The following values are all machine-learning estimates of the named functional's results, rather than calculations or measurements. Some random noise has been added.

In the case of one N atom in place of a host Si atom located at the silicon(111)/PdGa (relaxed from COD 8103055) boundary (remark: an idealized interface), the interfacial segregation energy from surrogate r2SCAN is -2.4 eV.
If surrogate r2SCAN+rVV10 is used for a layer of copper(111) on a substrate of B-terminated rhenium diboride (0001) (rhenium diboride structure) with an amount of Cl equivalent to 1/3 ML sandwiched between them (remark: this method has passed no lab check, and failed one on pairs that react), the resulting impurity-modified work of separation is 0.2 J/m^2.
The work of separation for copper(111) deposited over F impurities at 8.1e14 cm⁻² on tellurium dioxide (101) (paratellurite structure) (remark: this method failed a lab check: a work of adhesion's change between two substrates), according to surrogate r2SCAN+rVV10, is about 0.59 J/m^2.
Going by surrogate HSE06, the binding energy (positive if they attract) (between neutral defects) for Cu on Si's site next to Sc on Si's site in diamond cubic Si (Fd-3m) should be about 2.1 eV.
